Surrogate-model predictions

tetragonal ZrO$_{2}$ (100)/B$_{6}$P (10-11) interface; ML-r²SCAN+rVV10; work of separation (WoS) 1.79 J m⁻²
WN (0001)/LuN (100) interface; ML-r²SCAN+rVV10 (remark: this method failed a lab check: work of separation); work of separation (WoS) 3.64 J m⁻²
HfN (100)/Sr (10-11) interface; ML-r²SCAN+rVV10; work of separation (WoS) 0.99 J m⁻²
PdAs$_{2}$ (100)/HfGe$_{2}$ (010) interface; ML-r²SCAN+rVV10; work of separation (WoS) 2.24 J m⁻²
Ni$_{3}$N (11-21)/InSbS$_{3}$ (001) interface; ML-r²SCAN+rVV10 (remark: this method failed a lab check: work of separation); work of separation (WoS) 1.6 J m⁻²
YB$_{4}$ (100)/IrGe (011) interface; ML-r²SCAN+rVV10; work of separation (WoS) 2.52 J m⁻²
MoSi$_{2}$ (001)/NdS (100) interface; ML-r²SCAN+rVV10; work of separation (WoS) 1.72 J m⁻²
δ-NbN (100)/RbHoS$_{2}$ (11-20) interface; ML-r²SCAN+rVV10 (remark: this method failed a lab check: work of separation); work of separation (WoS) 0.83 J m⁻²
Hg$_{3}$S$_{2}$Cl$_{2}$ (100)/YNiBi (100) interface; ML-r²SCAN+rVV10; work of separation (WoS) 1.78 J m⁻²
P-6m2 MoC(10-10) on Cmcm TiSi2(010); ML-r²SCAN+rVV10; work of separation (WoS) 4.25 J m⁻²
Fm-3m Co2FeAl(110) on P-6m2 WC(10-10); ML-r²SCAN+rVV10; work of separation (WoS) 4.66 J m⁻²
P63/mmc MoS2(0001) on Pnma BaCO3(001); ML-r²SCAN+rVV10; work of separation (WoS) 0.28 J m⁻²
Pm-3m SrTl(100) on Fd-3m PrPt2(100); ML-r²SCAN+rVV10; work of separation (WoS) 2.38 J m⁻²
Sr (0001)/PdCoO$_{2}$ (01-15) interface; ML-r²SCAN+rVV10; work of separation (WoS) 2.97 J m⁻²
CuS (0001)/ScCl$_{3}$ (0001) interface; ML-r²SCAN+rVV10 (remark: this method failed a lab check: work of separation); work of separation (WoS) 0.42 J m⁻²
In$_{4}$Se$_{3}$ (010)/Ba$_{2}$SnO$_{4}$ (001) interface; ML-r²SCAN+rVV10; work of separation (WoS) 0.4 J m⁻²
Pm-3m MgPd(110) on P63/mmc LiO(11-20); ML-r²SCAN+rVV10 (remark: this method failed a lab check: work of separation); work of separation (WoS) 1.84 J m⁻²
Mo$_{2}$N (101)/Cu (110) interface; ML-r²SCAN+rVV10; work of separation (WoS) 4.45 J m⁻²
Pd$_{13}$Te$_{3}$ (100)/TaAs (001) interface; ML-r²SCAN+rVV10; work of separation (WoS) 4.11 J m⁻²
SnS$_{2}$ (0001)/CaTe (100) interface; ML-r²SCAN+rVV10; work of separation (WoS) 0.32 J m⁻²
ErMg (110)/NdCd (111) interface; ML-r²SCAN+rVV10; work of separation (WoS) 1.98 J m⁻²
Sr(001) on MoC(10−11) (tungsten carbide structure); ML-r²SCAN+rVV10 (remark: this method has passed no lab check, and failed one on pairs that react); interfacial cleavage energy 1.79 J m⁻²
PbBr$_{2}$ (100)/PbTe (110) interface; ML-r²SCAN+rVV10; work of separation (WoS) 0.28 J m⁻²
Na (110)/Sn (101) interface; ML-r²SCAN+rVV10; work of separation (WoS) 1 J m⁻²
Nb$_{3}$Sn (110)/SrSn$_{2}$As$_{2}$ (0001) interface; ML-r²SCAN+rVV10; work of separation (WoS) 2.45 J m⁻²
Im-3m Ta(100) on Cmcm V2B3(010); ML-r²SCAN+rVV10; work of separation (WoS) 4.91 J m⁻²
Cu (111)/Na$_{2}$O (111) interface; ML-r²SCAN+rVV10 (remark: this method failed a lab check: work of separation); work of separation (WoS) 0.57 J m⁻²
Cmcm Nb2B3(010) on R-3c TeO3(0001); ML-r²SCAN+rVV10 (remark: this method failed a lab check: work of separation); work of separation (WoS) 5.75 J m⁻²
Li$_{2}$ZrF$_{6}$ (10-10)/Ba$_{3}$As$_{2}$O$_{8}$ (01-12) interface; ML-r²SCAN+rVV10; work of separation (WoS) 0.59 J m⁻²
Pbcn FeAl3Si2(100) on Pnnm FeSe2(001); ML-r²SCAN+rVV10 (remark: this method failed a lab check: work of separation); work of separation (WoS) 1.91 J m⁻²
Sr$_{2}$Ru$_{3}$O$_{10}$ (10-1)/ZnSe (100) interface; ML-r²SCAN+rVV10 (remark: this method failed a lab check: work of separation); work of separation (WoS) 1.12 J m⁻²
Pnma LaYO3(001) on Imma Zn2SnO4(010) [spinel (110)]; ML-r²SCAN+rVV10; work of separation (WoS) 2.27 J m⁻²